Estimated by a model fitted to DFT

According to estimated HSE06, one H atom in an interstitial position next to one W atom in place of a host Ga atom in beta-Ga2O3 has a E_B (neutral) of 0.11 eV.
At the surrogate HSE06 level, the Ag_Zn-F_i complex in zinc-blende ZnS shows a binding energy (positive if they attract) (Fermi level at the conduction band's bottom) of -0.26 eV.
According to ML-predicted HSE06, the Nb_Y-Te_O pair in cubic Y2O3 [Ia-3] has a pair binding energy at total charge -1 of 1.15 eV.
According to estimated r2SCAN, Se in interstitial configuration in charge state -2 in YOF [R-3m] (rhombohedral) has a diffusion barrier of 1.55 eV.
According to estimated HSE06, a single O interstitial and substitutional Sr on the B site on neighbouring sites in BN [F-43m] has a binding energy (positive if they attract) (Sr_B(-1) + O_i(-2) → Sr_B–O_i(-3)) of 0.2 eV.
According to surrogate HSE06, Ba on Zr's site next to Sb on Zr's site in monoclinic ZrO2 [P21/c] (remark: shallow levels aren't counted) has a position of the +2/+1 level above the VBM of 0.51 eV.
According to ML-predicted r2SCAN, phosphorus hopping via vacancies in HfSiO4 [I41/amd] (zircon-type, on O's site, paired with a vacancy of O, charge 0) has a rate-limiting migration barrier of 3.31 eV.
At the ML-predicted HSE06 level, the 1NN complex of B substituting for Ge with the Fe interstitial in rutile GeO2 [P42/mnm] shows a binding energy (positive if they attract) (B_Ge(-1) + Fe_i(+2) → B_Ge–Fe_i(+1)) of 2.08 eV.